ML estimates for possibly hypothetical materials (not first-principles results):

## La15Ga6Ni5Mo4O45 (P-3m1)
ML-r2SCAN+U results
predicted E_gap: 0.95 eV